Ba$_{2}$MgS$_{3}$ (space group Pnma), $\mathrm{Mg_{i}}$ diffusion, ion charge: 2, path: the easiest; ML-r2SCAN on a learned potential's paths; migration energy ΔE$_{m}$ 0.8 eV
CsTi$_{4}$S$_{8}$ (space group R-3m), S vacancy hopping, path: the easiest; ML-r2SCAN on a learned potential's paths; migration energy ΔE$_{m}$ 1.2 eV
LaRhGe (space group I-4), La vacancy hopping, path: the easiest; ML-r2SCAN on a learned potential's paths; migration energy ΔE$_{m}$ 1.3 eV
Ir2MoO7 (space group P42/mmc), O migration by the interstitial mechanism, path: the easiest; ML-r2SCAN+rVV10 on a learned potential's paths; migration energy ΔE$_{m}$ 1.1 eV
ZnBeS$_{2}$ (space group Cmce), Zn vacancy hopping, ion charge: 2, path: the easiest; ML-HSE06 on a learned potential's paths; migration energy ΔE$_{m}$ 0.9 eV
KUS$_{3}$ (space group I4/mcm), S vacancy hopping, ion charge: -2, path: the easiest; ML-HSE06 on a learned potential's paths; migration energy ΔE$_{m}$ 0.7 eV
Hf2O (space group Pn-3m), Hf migration by the interstitial mechanism, charge: 1, path: the easiest; ML-r2SCAN on a learned potential's paths; migration energy ΔE$_{m}$ 0.7 eV
potassium orthogermanate (space group P2$_{1}$/c), Ge vacancy hopping, ion charge: 3, path: the easiest; ML-HSE06 on a learned potential's paths; migration energy ΔE$_{m}$ 1.7 eV
La$_{5}$Sn$_{6}$ (space group Cmmm), $\mathrm{Sn_{i}}$ diffusion, path: the easiest; ML-r2SCAN on a learned potential's paths; migration energy ΔE$_{m}$ 0.4 eV
boron monophosphide (space group P6$_{3}$mc), B vacancy hopping, ion charge: 3, path: the easiest; ML-r2SCAN on a learned potential's paths; migration energy ΔE$_{m}$ 3.3 eV
K$_{4}$RbLiSb$_{6}$O$_{18}$ (space group C2), $\mathrm{Li_{i}}$ diffusion, ion charge: 3, path: the easiest; ML-r2SCAN+rVV10 on a learned potential's paths; migration energy ΔE$_{m}$ 0.6 eV
cadmium(II) selenide (space group F-43m), $\mathrm{Se_{i}}$ diffusion, path: the easiest; ML-r2SCAN on a learned potential's paths; migration energy ΔE$_{m}$ 0.2 eV
Rb$_{2}$CdO$_{2}$ (space group I4/mmm), Rb vacancy hopping, ion charge: 1, path: the easiest; ML-r2SCAN on a learned potential's paths; migration energy ΔE$_{m}$ 0.5 eV
Hf$_{7}$TaC$_{8}$ (space group Fm-3m), C vacancy hopping, path: the easiest; ML-r2SCAN on a learned potential's paths; migration energy ΔE$_{m}$ 4.6 eV
CaLa$_{2}$O$_{4}$ (space group I-42d), O vacancy hopping, ion charge: -2, path: the easiest; ML-HSE06 on a learned potential's paths; migration energy ΔE$_{m}$ 0.4 eV
NbAs2 (space group P6/mmm), As migration by the vacancy mechanism, path: the easiest; ML-r2SCAN on a learned potential's paths; migration energy ΔE$_{m}$ 0.6 eV